crystal, symmetry, case, method, result
Ho2ZnSi3, No. 44, -, ML-r2SCAN meta-GGA, stiffness coefficient c44 70 GPa
Sc3InS, No. 221, neutral sulfur vacancy (V_S), ML-r2SCAN meta-GGA, change in total cell magnetization due to one vacancy 0.01 μ_B